Predictions of a model fitted to DFT for known or invented materials

According to ML-r2SCAN+rVV10, La8 S1 Sn3 Te4 in R-3m, No. 166 has a cohesive energy Ec including the spin-orbit interaction of 5.06 eV per atom. At the ML-r2SCAN+rVV10 level, Y5Cu2Te2 in Cmce shows a cohesive energy Ec including the spin-orbit interaction of 4.67 eV per atom. At the ML-r²SCAN level, Au3 Cu1 F9 in C2221, No. 20 shows a cohesive energy Ec including the spin-orbit interaction of 2.92 eV per atom. At the ML-r²SCAN level, Cu2 Sn1 Zr1 in R-3m, No. 166 shows a cohesive energy Ec including the spin-orbit interaction of 4.32 eV per atom. According to ML-r2SCAN+rVV10, Li2NpSnCl8 in P-1 has a cohesive energy Ec including the spin-orbit interaction of 3.61 eV per atom. According to ML-r2SCAN+rVV10, Hf4 S8 Sr1 in C2/m, No. 12 has a cohesive energy Ec including the spin-orbit interaction of 5.85 eV per atom. At the ML-r²SCAN level, Hf4ZnN2Sb in P-6m2 shows a cohesive energy Ec including the spin-orbit interaction of 5.77 eV per atom. At the ML-r2SCAN+rVV10 level, In2 Se6 Ti1 Tl2 in C2/m, No. 12 shows a cohesive energy Ec including the spin-orbit interaction of 3.39 eV per atom. According to ML-r2SCAN+rVV10, C14H9O10Mo2Sc in P-1 has a cohesive energy Ec including the spin-orbit interaction of 5.54 eV per atom. At the ML-r²SCAN level, CaLa2Pa2N6 in I4/mmm shows a cohesive energy Ec including the spin-orbit interaction of 6.28 eV per atom. According to ML-r²SCAN, BaMg12Ag6 in P-1 has a cohesive energy Ec including the spin-orbit interaction of 2.24 eV per atom. According to ML-r2SCAN+rVV10, Ag1 Bi1 Ge1 Te3 in P21/m, No. 11 has a cohesive energy Ec including the spin-orbit interaction of 2.68 eV per atom.